- (110)-oriented NaSn₆Se₈ surface [Amm2, #38]: ML-BEEF-vdW, on RPBE's structures ΔE_ads of O* (DFT, BEEF-vdW) 1.00 eV
- amorphous Ni68W32: ML-r2SCAN (remark: a learned potential made the glass) formation energy 0.14 eV/atom
- matlockite-type PbBrF(001) covered by full-Heusler Co₂FeAl(110), fit 2: ML-r2SCAN+rVV10 (remark: this method failed a lab check) work of separation per unit area 0.55 J/m2
- Mg3LaP3 [P213]: ML-r2SCAN (remark: without LO-TO splitting) highest Γ-point phonon frequency 364 cm^-1
- TiB₂/InAlAs₂(110) interface: ML-r2SCAN with HSE06 band edges (remark: this method failed a lab check) Ec − EF at the interface 0.42 eV
- GeTa₂O₇ [P4₂/mmc, #131]: ML-PBEsol E_f -2.43 eV/atom
- (110)-oriented ScS₂ surface [P4/nmm, #129]: ML-r2SCAN+rVV10 surface energy σ 0.51 J/m2
- amorphous As77La23 oxynitride with 37% N: an ML model of a learned potential density ρ 4.77 g/cm^3
- LiTiO(PO4) [P-1]: ML-HSE06 optical dielectric constant 3.43
- (001)-oriented LaCu₅Ge₃ surface [Cmcm, #63]: ML-RPBE ΔE_ads(OH) at the RPBE level -0.94 eV
- Mg₃Si₂As₄ [C2/c, #15]: ML-r2SCAN+D4 shear modulus μ 35.4 GPa
- Zr₆TiNi₅ [Cmmm, #65]: ML-r2SCAN plasma energy 3.12 eV
- PtSn₄/Si(001) interface, with H segregation: ML-r2SCAN with HSE06 band edges (remark: this method failed a lab check) Ec − EF at the interface 0.61 eV
- (101̄4)-oriented BaMgAu₄Sn₂ surface [R3̄m, #166]: an ML model of the study of adsorption in HSE06+D4 (starting from r2SCAN+rVV10's structures) O adsorption energy (HSE06+D4) 0.03 eV
- TiSc₂C₂ [C2/c, #15]: ML-r2SCAN ρ(300 K) 39.2 micro-ohm cm
- (101)-oriented ordered Ga₀.₅Al₀.₅ surface [I4/mmm, #139]: ML-r2SCAN+rVV10 surface energy σ 0.85 J/m2